The (100) surface of IrAsS (space group P213) was studied in ML-r2SCAN meta-GGA, where its r2SCAN-calculated oxygen adsorption energy ΔE_O equals 0.90 eV.
Within ML-r2SCAN meta-GGA, Rh₄PdPt₂(011̄11) surface (space group R3̄m) is found to have a r2SCAN-calculated hydrogen adsorption energy ΔE_H of -0.67 eV.
Within ML-r2SCAN meta-GGA, the (001) surface of Pu2Zr17Cu6Ga3Sn25S4 (space group Amm2) is found to have a CO adsorption energy (r2SCAN) of -0.97 eV.
Within ML-BEEF-vdW, on RPBE's structures, the (10-12) surface of SeVB4 (space group P6/mmm) is found to have a N adsorption energy (BEEF-vdW) of -0.43 eV.
The (001) surface of Nb2Cu (space group P4/nmm) was studied in ML-RPBE, where its DFT (RPBE) adsorption energy for O* equals -1.32 eV.
SrSi₆(110) surface (space group I4/mmm) was studied in an ML model of the study of adsorption in HSE06 (starting from r2SCAN's structures), where its F adsorption energy (HSE06) equals -1.86 eV.
Pd₂Mg₇(0001) surface (space group P3̄1m) was studied in an ML model of the study of adsorption in HSE06 (starting from r2SCAN's structures), where its H adsorption energy (HSE06) equals -0.27 eV.
Within ML-r2SCAN meta-GGA, Co₄ZnGe₂(0001) surface (space group R3̄m) is found to have a r2SCAN-calculated oxygen adsorption energy ΔE_O of 0.42 eV.
ErWC₂(101) surface (space group Pnma) was studied in ML-RPBE, where its DFT (RPBE) adsorption energy for O* equals -1.71 eV.
The (110) surface of Cu4Si (space group I4/m) was studied in ML-BEEF-vdW, on RPBE's structures, where its Cl adsorption energy (BEEF-vdW) equals -1.01 eV.
Within an ML model of the study of adsorption in HSE06 (starting from r2SCAN's structures), Ti₅WC₃(010) surface (space group C2/m) is found to have a N adsorption energy (HSE06) of -2.64 eV.
CrPt(201) surface (space group Cmmm) was studied in ML-RPBE, where its RPBE E_ad(CO) equals -1.47 eV.
V₁₂AlSb₃(001) surface (space group Pmmm) was studied in ML-RPBE, where its DFT (RPBE) adsorption energy for N* equals -2.70 eV.
The (111) surface of IrPt2Cu (space group P4/mmm) was studied in ML-RPBE, where its DFT (RPBE) adsorption energy for O* equals 0.77 eV.
Within ML-r2SCAN meta-GGA, TaCo₂Ge₂(103) surface (space group I4/mmm) is found to have a r2SCAN-calculated chlorine adsorption energy ΔE_Cl of -1.65 eV.
Within an ML model of the study of adsorption in HSE06 (starting from r2SCAN+rVV10's structures), V₂S(201̄) surface (space group C2/m) is found to have a HSE06 adsorption energy of CO of -1.38 eV.
Within ML-RPBE, Sc₅MgGa₄(110) surface (space group P4/mmm) is found to have a DFT (RPBE) adsorption energy for N* of -2.02 eV.
Within ML-RPBE, the (110) surface of YScBe2B2 (space group I4mm) is found to have a DFT (RPBE) adsorption energy for H* of -0.96 eV.
Zr₂RhSi(0001) surface (space group R3m) was studied in ML-RPBE, where its DFT (RPBE) adsorption energy for H* equals -0.84 eV.
Within ML-RPBE, the (201) surface of Dy5AsS5 (space group C2/m) is found to have a DFT (RPBE) adsorption energy for H* of 0.41 eV.
Ba₂AuCu(0001) surface (space group P6₃/mmc) was studied in ML-RPBE, where its DFT (RPBE) adsorption energy for H* equals -0.31 eV.
The (010) surface of In25Se24 (space group Cm) was studied in ML-BEEF-vdW, on RPBE's structures, where its H adsorption energy (BEEF-vdW) equals -0.09 eV.
Sc₂NiO₄(201̄) surface (space group C2/c) was studied in ML-RPBE, where its RPBE E_ad(CH₃) equals 1.17 eV.
Within ML-r2SCAN meta-GGA, the (21-31) surface of Y3CuAl5 (space group P-62m) is found to have a CH₃ adsorption energy (r2SCAN) of -0.12 eV.